Rough figures, taken from calculations and perturbed at random

Compound & System & Method & Binding energy for all-neutral constituents [eV] \\
\hline
monoclinic HfO2 & yttrium in place of one hafnium atom beside a N_O substitution & approximate HSE06 & 1.61 \\